Machine-learning estimates, not calculations

Task: estimate the ML-estimated r2SCAN+rVV10 result for Pm-3n Nb3Ge(110) on Fm-3m VH2(111).
Answer: interface separation energy 3.28 J m⁻²

Task: estimate the ML-estimated r2SCAN+rVV10 result for a film of PbI2(0001) [P63mc] on Rb2Te(111) [Fm-3m].
Answer: interface separation energy 0.16 J m⁻²

Q: What does ML-estimated r2SCAN+rVV10 give for P-3m1 Ti2O(0001) on P-3m1 NiTe2(0001)?
A: The interface separation energy is 2.72 J m⁻².

Task: estimate the ML-estimated r2SCAN+rVV10 result for a film of Mo(110) [Im-3m] on Li3As(0001) [P63/mmc] (remark: this method failed a lab check: work of separation).
Answer: interface separation energy 1.54 J m⁻²

Task: estimate the ML-estimated r2SCAN+rVV10 result for a film of Zn(10-10) [P63/mmc] on ZrNi3(0001) [P63/mmc].
Answer: interface separation energy 3.25 J m⁻²

Q: What does ML-estimated r2SCAN+rVV10 give for a film of InBi(001) [P4/nmm] on MnAl(001) [P4/mmm]?
A: The interface separation energy is 1.57 J m⁻².

Task: estimate the ML-estimated r2SCAN+rVV10 result for P4/nmm ZrS(001) on Fm-3m SrSe(100) (remark: this method failed a lab check: work of separation).
Answer: interface separation energy 0.36 J m⁻²

Q: What does ML-estimated r2SCAN+rVV10 give for a film of Ni3Se2(01-12) [R32] on As2Se3(010) [P21/c] (remark: this method failed a lab check: work of separation)?
A: The interface separation energy is 0.45 J m⁻².

Q: What does ML-estimated r2SCAN+rVV10 give for KCl(001) (rock salt type) with a CuZn(110) overlayer (remark: this method failed a lab check: a work of adhesion's change between two substrates)?
A: The work of interfacial separation per unit area is 0.33 J m⁻².

Q: What does ML-estimated r2SCAN+rVV10 give for NiGe(210) (MnP type) with a Sc(0001) overlayer (remark: this method has passed no lab check, and failed one on pairs that react)?
A: The work of interfacial separation per unit area is 3.19 J m⁻².

Q: What does ML-estimated r2SCAN+rVV10 give for P21/m Ir4Si5(001) on P63/mmc Ti(10-10)?
A: The interface separation energy is 4.7 J m⁻².

Task: estimate the ML-estimated r2SCAN+rVV10 result for a film of VB(111) [Cmcm] on Ba2Nb5O9(001) [P4/mmm].
Answer: interface separation energy 2.06 J m⁻²

Task: estimate the ML-estimated r2SCAN+rVV10 result for a film of Ta2Si(101) [I4/mcm] on WP2(010) [Cmc21].
Answer: interface separation energy 2.79 J m⁻²

Q: What does ML-estimated r2SCAN+rVV10 give for P63/mmc Ti2AlC(0001) on I41md NbP(101)?
A: The interface separation energy is 4.89 J m⁻².

Task: estimate the ML-estimated r2SCAN+rVV10 result for Im-3m Nb(110) on Pnma ThS2(100) (remark: this method failed a lab check: work of separation).
Answer: interface separation energy 2.27 J m⁻²

Task: estimate the ML-estimated r2SCAN+rVV10 result for a film of V2O5(001) [P21/m] on Sb2Te2Se(0001) [R-3m].
Answer: interface separation energy 0.31 J m⁻²